LaAlxSc1−xO3 (x = 0.5)–CaHfO3 heterointerface, (001) orientation, at the in-plane lattice constant of PbSnO3 by an ML model of a dielectric-dependent hybrid with spin–orbit coupling (remark: this method failed a lab check) → hole barrier from the first layer into the second 0.4 eV
CsKZnH4 (I4/m), (110) face by ML-DFT (r2SCAN) → ionization energy 4.6 eV
LaPd3(100) (Pm-3m)/AgGaSe2(101) (I-42d) contact by ML-r²SCAN+rVV10 with HSE06 band edges (remark: this method failed a lab check) → electron barrier 0.4 eV
CaTi4Sn3O12 (P-1), vacancy-mediated Sn self-diffusion, ion charge: 3, path: the easiest by ML-r²SCAN on a learned potential's paths → migration barrier 1.4 eV